Estimated by a model fitted to DFT

Q: What does surrogate HSE06 give for Sn_Al–Nb_Al in wurtzite aluminium nitride?
A: The complex binding energy for (Nb_Al–Sn_Al)^× from Nb_Al^× + Sn_Al^× (isolated defects minus complex) is 0.96 eV.